Read every value below as a machine-learned estimate of what the stated method would give, not as a calculation or measurement. Some random noise has been added.

The predicted bulk-to-interface segregation energy for Be at a site normally held by Si at an interface site in the Mg/Si(110) stack (remark: an idealized interface), using ML-estimated r2SCAN, is -1.32 eV.
[ML-estimated r2SCAN] The relaxed work of adhesion for the Os(0001)/TiSi2(010) (C54 type) stack with Mn at 4.9 atoms per nm² between the layers (remark: not checked against measurements) is about 4.6 J m-2.
Applied to one F atom in an interstitial position located at the Ge(001)/PdGe (MnP type) boundary (remark: an idealized interface), ML-estimated r2SCAN gives the interfacial dopant segregation energy as -1.13 eV.
For a system consisting of the Cr_i defect at the plane of contact between ZrGe and Si(111) (remark: an idealized interface), the ML-estimated r2SCAN best-site segregation energy is -2.1 eV.
Q: What is the ML-estimated HSE06 binding energy (positive if they attract) (between neutral defects) for a C interstitial adjacent to a Cu interstitial in zinc-blende Si0.5Ge0.5 (ordered alloy)? A: 1.4 eV.
For the B_Ge substitutional defect at the plane of contact between Ni3Ge (Cu3Au type) and Ge(001) (remark: an idealized interface), the ML-estimated r2SCAN bulk-to-interface segregation energy is -1.1 eV.
Estimated interfacial work of separation for Nb(110)/S-terminated 211 MAX-type Ti2SC(0001) with B at a dose of 4.5e14 cm^-2 between film and substrate (remark: not checked against measurements) (ML-estimated r2SCAN): 2.02 J m-2.
